Estimated by a model fitted to DFT

Cmcm ScSi(001) on Fm-3m CaS(100) / ML-estimated r2SCAN+rVV10 (remark: this method failed a lab check: work of separation) / separation work: 0.7 J/m2
P4/mbm V3B2(100) on Ibam SiSe2(110) / ML-estimated r2SCAN+rVV10 (remark: this method failed a lab check: work of separation) / separation work: 2.1 J/m2
TaNi2(001)/AuSn4(110) interface / ML-estimated r2SCAN+rVV10 / separation work: 3 J/m2
Nb(100)/TaRu(111) interface / ML-estimated r2SCAN+rVV10 / separation work: 4.7 J/m2
TaSe3(10-1)/WP2(010) interface / ML-estimated r2SCAN+rVV10 / separation work: 0.3 J/m2
ThRh3(100)/TaN(10-10) [P-6m2] interface / ML-estimated r2SCAN+rVV10 / separation work: 3.3 J/m2
Ba(110) in contact with Zr-ended CaZrO3(010) (orthorhombic perovskite type) / ML-estimated r2SCAN+rVV10 (remark: this method failed a lab check: a work of adhesion's change between two substrates) / ideal work of separation (W_sep): 1.1 J/m2
ScB2(10-11)/FeAl6(100) interface / ML-estimated r2SCAN+rVV10 / separation work: 2.8 J/m2
YbPd(111)/MgV2O6(001) interface / ML-estimated r2SCAN+rVV10 (remark: this method failed a lab check: work of separation) / separation work: 1.8 J/m2
Zr5Te4(110)/Hf5Te4(110) interface / ML-estimated r2SCAN+rVV10 / separation work: 1.5 J/m2
HfB2(10-11)/Ag3Sn(001) interface / ML-estimated r2SCAN+rVV10 / separation work: 2.1 J/m2
P-6m2 MoC(11-20) on Cmc21 Si2N2O(010) / ML-estimated r2SCAN+rVV10 (remark: this method failed a lab check: work of separation) / separation work: 3.5 J/m2